ML estimates for known or invented materials (not calculations).

BaZnOS (space group #36) by ML-r2SCAN shifted to the HSE06 gap => optical absorption coefficient for vertical transitions at a wavelength of 589 nm 0.0 per μm
Rb3PaF8 (space group #139) by ML-r2SCAN shifted to the HSE06 gap => optical absorption coefficient for vertical transitions at a wavelength of 589 nm 0.0 per μm
In2CoFe3(PO4)6 (space group R3) by ML-r2SCAN+U shifted to the HSE06 gap => optical absorption coefficient for vertical transitions at a wavelength of 589 nm 0.0 per μm
Li2OsBr6 (space group #162) by ML-r2SCAN+rVV10 shifted to the HSE06 gap => optical absorption coefficient for vertical transitions at a wavelength of 589 nm 4.5 per μm
KNdB5P5 (space group P42/nmc) by ML-r2SCAN shifted to the HSE06 gap => optical absorption coefficient for vertical transitions at a wavelength of 589 nm 1.9 per μm
C2H8Cl2CoN4S2 (space group #9) by ML-r2SCAN+rVV10 shifted to the HSE06 gap => optical absorption coefficient for vertical transitions at a wavelength of 589 nm 0.0 per μm
brownmillerite Sr2ScGaO5 by ML-r2SCAN shifted to the HSE06 gap => optical absorption coefficient for vertical transitions at a wavelength of 589 nm 0.0 per μm
Fr2NaMoBr6 (space group #225) by ML-r2SCAN+U+rVV10 shifted to the HSE06 gap => optical absorption coefficient for vertical transitions at a wavelength of 589 nm 0.0 per μm
Y3GaO6 (space group #14) by ML-r2SCAN shifted to the HSE06 gap with spin–orbit coupling => optical absorption coefficient for vertical transitions at a wavelength of 589 nm 0.0 per μm
Sr2MnGe2O7 (space group #113) by ML-r2SCAN+U shifted to the HSE06 gap => optical absorption coefficient for vertical transitions at a wavelength of 589 nm 0.0 per μm
Li2TeO4 (space group P21/c) by ML-r2SCAN+rVV10 shifted to the HSE06 gap => optical absorption coefficient for vertical transitions at a wavelength of 589 nm 0.0 per μm
CaNi14ZnO16 (space group #47) by ML-r2SCAN shifted to the HSE06 gap => optical absorption coefficient for vertical transitions at a wavelength of 589 nm 0.0 per μm